Estimates, from a fitted model

For each compound: ML-estimated thermal conductivity [W/m·K]; ML-estimated polycrystalline shear modulus [GPa]; ML-estimated formation enthalpy [eV/atom]; ML-estimated linear coefficient of thermal expansion [10⁻⁶/K]
SnPbSe$_{2}$: 1.0 25 -0.46 20.0
YbSmF$_{6}$: 2.0 42 -4.26 13.3
iodine monofluoride (IF): 1.2 7.2 -0.87 42.1
Er$_{2}$Zr$_{2}$O$_{7}$: 1.9 90 -3.84 8.8
monoclinic Dy$_{4}$Sn$_{3}$S$_{12}$ (space group #14): 1.1 35 -1.47 12.2
PrBe$_{3}$P$_{3}$: 6.1 62 -0.81 9.8
Sn$_{3}$CoO: 12 44 -0.56 14.8
Pr5Al2Sb6: 4.5 34 -1.06 11.3